Estimated by a model fitted to DFT

Within estimated r2SCAN+rVV10, I4/mcm Ta2B(001) on Pnma NdScO3(101) (remark: this method failed a lab check: work of separation) is found to have a work of separation of 2.2 J/m².
Within estimated r2SCAN+rVV10, Cmcm CrB(010) on P63/mcm Ti5Si3(10-10) is found to have a work of separation of 5.2 J/m².